Estimates from a network trained on simulations for known or invented materials

* AlGeLaO5 in Pbam, single Al ↔ Ge site swap, charge: 0: ML-r²SCAN formation energy of a pair of neighbouring anti-site defects 0.49 eV